These calculated values have been blurred a little, so none is exact.

Checked the approximate r²SCAN+rVV10 work of separation for IrO2 (101) covered by Cu3Au (111) and got about 2.2 J/m².
The predicted hole barrier for amorphous Zr0.6La0.4O1.8 on GaN (remark: a learned potential made the glass), using approximate r²SCAN with hybrid band edges, is about 1.00 eV.
Result for the tantalum–nitrogen complex (Ta_Hf–N_O) in monoclinic hafnia (P21/c), approximate HSE level, binding energy (positive if they attract) (between neutral defects): about 3.24 eV.
The approximate HSE functional places the binding energy (positive if they attract) (Fermi level at the host's own trapped hole's level) for the tin–indium complex (Sn_Ga–In_Ga) in monoclinic gallium(III) oxide at -0.15 eV.
For the AlAs0.75Sb0.25/In0.0625Al0.75Ga0.1875As heterojunction, strained to InP (001), approximate HSE06+SOC gives the hole barrier from the first layer into the second as about 0.18 eV.
We report the approximate HSE06+SOC hole barrier from the first layer into the second for the InAs0.3125P0.6875/In0.375Ga0.625As heterojunction, strained to InAs0.3125P0.6875 (001) as about -0.34 eV.
Turning to S on O's site next to Y on Hf's site in monoclinic HfO2 (P21/c) (remark: a level of S_O–Y_Hf may be missing), the approximate HSE binding energy (positive if they attract) (between neutral defects) amounts to about 1.43 eV.
With the approximate r²SCAN functional, the migration barrier (in all three dimensions) for Zn_i diffusion in bixbyite scandia (Ia-3, q = 0) works out to 1.25 eV.
For As migration by the vacancy mechanism in Si2N2O (Cmc21, orthorhombic, on N's site, paired with a vacancy of N, charge +1) (remark: The program warned of excitonic_instability at the lowest form or on the highest hop, so an electronic state may not be the lowest; At the highest saddle the closed shell isn't the lowest electronic state), approximate HSE gives the migration barrier (along [0 0 1]) as about 4.2 eV.
We consider a substitutional Sc impurity (Ga or In site) at the In0.5Ga0.5As/InP(001) interface (1.43×10¹⁴ per cm²), for which the approximate r²SCAN segregation energy (from the interior of In0.5Ga0.5As) is about -0.10 eV.
When the vacancy–fluorine complex (Vac_Si–F_O) in low quartz (silica) (remark: F_O–v_Si(-3) may not be converged) is treated with approximate PBE0, the transition level above valence band (-2/-3) is about 5.3 eV.
The short answer is that the approximate HSE binding energy (positive if they attract) (C_O(+4) + In_Ga(0) → C_O–In_Ga(+4)) for C on O's site next to In on Ga's site in beta-Ga2O3 (C2/m) (remark: C_O–In_Ga(+4) may not be converged) is -0.9 eV.
The short answer is that the approximate HSE binding energy (positive if they attract) (between neutral defects) for B on Si's site next to P on Si's site in HfSiO4 (I41/amd) is about 5.97 eV.
The metastable transition level below conduction band (0/-1) that approximate HSE assigns to interstitial H in α-Al2O3 (R-3c) is 3.34 eV.
Evaluating the electron barrier from the lower sheet into the upper for monolayer MoTe2 stacked on monolayer ZrNCl with approximate r²SCAN+rVV10 with HSE06 band edges gives 1.0 eV.
For reference, the approximate r²SCAN with HSE06 band edges electron barrier for a NiAs2/β-Ga2O3 (-201) Schottky junction (remark: this method failed its lab check) is about 1.06 eV.
